{"compound": "Nb1 Sb2 Si2 Ti1", "space_group": "P4mm", "method": "ML-r2SCAN meta-GGA", "plasma frequency [eV]": 3.10}
{"compound": "LiTiCrC", "space_group": "P2/c", "method": "ML-r2SCAN meta-GGA", "plasma frequency [eV]": 2.05}
{"compound": "Fe1 Ni1 Y4", "space_group": "Fm-3m", "method": "ML-r2SCAN meta-GGA", "plasma frequency [eV]": 1.82}
{"compound": "Er4 Ge3 Pt4", "space_group": "C2/c", "method": "ML-r2SCAN meta-GGA", "plasma frequency [eV]": 2.47}
{"compound": "In1 Ta8 Te1", "space_group": "P4/mmm", "method": "ML-r²SCAN+rVV10", "plasma frequency [eV]": 3.73}
{"compound": "Ca4 Cu4 Ir2 La4 Mg1", "space_group": "I-4", "method": "ML-r2SCAN meta-GGA", "plasma frequency [eV]": 1.95}
{"compound": "Mg2Zr2CuAgIr2", "space_group": "P-4m2", "method": "ML-r2SCAN meta-GGA", "plasma frequency [eV]": 4.39}
{"compound": "Mn3 N1 Zn1", "space_group": "Pnma", "method": "ML-r2SCAN meta-GGA", "plasma frequency [eV]": 2.17}
{"compound": "TaNiSb", "space_group": "Pnma", "method": "ML-r2SCAN meta-GGA", "plasma frequency [eV]": 2.11}
{"compound": "Au10 Cu5 Pd2 Se20 Sn3", "space_group": "Amm2", "method": "ML-r2SCAN meta-GGA", "plasma frequency [eV]": 1.77}
{"compound": "N2 O2 Sc3 Zr1", "space_group": "P3m1", "method": "ML-r2SCAN meta-GGA", "plasma frequency [eV]": 3.79}
{"compound": "Al1 Sr2 Zn2", "space_group": "Immm", "method": "ML-r2SCAN meta-GGA", "plasma frequency [eV]": 4.04}
{"compound": "As2 Ca2 Cu1", "space_group": "C2/m", "method": "ML-r2SCAN meta-GGA", "plasma frequency [eV]": 0.61}
{"compound": "Mg1 Nd2 Sn2", "space_group": "P4/mbm", "method": "ML-r2SCAN meta-GGA", "plasma frequency [eV]": 2.43}
{"compound": "Pt5 Si2 Y1", "space_group": "Immm", "method": "ML-r2SCAN meta-GGA", "plasma frequency [eV]": 3.87}
{"compound": "Al2 Pt2 Zn1", "space_group": "I4/mcm", "method": "ML-r2SCAN meta-GGA", "plasma frequency [eV]": 5.89}
{"compound": "Ba2Ca3As3", "space_group": "P63/mcm", "method": "ML-r²SCAN+rVV10", "plasma frequency [eV]": 0.92}
{"compound": "Ta4NbMo3", "space_group": "Pmmm", "method": "ML-r2SCAN meta-GGA", "plasma frequency [eV]": 6.97}
{"compound": "La1 Pb1 S1", "space_group": "Pmmn", "method": "ML-r²SCAN+rVV10", "plasma frequency [eV]": 4.34}
{"compound": "In2 Sn2 Sr1", "space_group": "Cccm", "method": "ML-r2SCAN meta-GGA", "plasma frequency [eV]": 4.87}
{"compound": "Ge4 Rh2 Sc3", "space_group": "Pnma", "method": "ML-r2SCAN meta-GGA", "plasma frequency [eV]": 2.14}
{"compound": "Mn1 P1 Th1", "space_group": "Pnma", "method": "ML-r2SCAN meta-GGA", "plasma frequency [eV]": 1.47}
{"compound": "Ga5 Ti3 Zr6", "space_group": "P-62m", "method": "ML-r2SCAN meta-GGA", "plasma frequency [eV]": 2.04}
{"compound": "Ag1 Ca2 Ge2", "space_group": "C2/m", "method": "ML-r2SCAN meta-GGA", "plasma frequency [eV]": 3.04}
{"compound": "BaAgAs2", "space_group": "Cmcm", "method": "ML-r²SCAN+rVV10", "plasma frequency [eV]": 4.75}
{"compound": "Au7 Ba2 Mg1", "space_group": "P-4m2", "method": "ML-r2SCAN meta-GGA", "plasma frequency [eV]": 4.05}
{"compound": "ZrCoSn", "space_group": "P-62c", "method": "ML-r2SCAN meta-GGA", "plasma frequency [eV]": 1.28}
{"compound": "Cu3 Pd12 Te1", "space_group": "P4/mmm", "method": "ML-r2SCAN meta-GGA", "plasma frequency [eV]": 3.79}
{"compound": "Ti4NbMn", "space_group": "C2/m", "method": "ML-r2SCAN meta-GGA", "plasma frequency [eV]": 3.16}
{"compound": "Zr3NiAg2Al3", "space_group": "P1", "method": "ML-r2SCAN meta-GGA", "plasma frequency [eV]": 2.35}
{"compound": "Ag1 Sr4 Zn2", "space_group": "I4/mmm", "method": "ML-r2SCAN meta-GGA", "plasma frequency [eV]": 3.46}
{"compound": "As1 Bi1 Pt1", "space_group": "Pmn21", "method": "ML-r2SCAN meta-GGA", "plasma frequency [eV]": 3.26}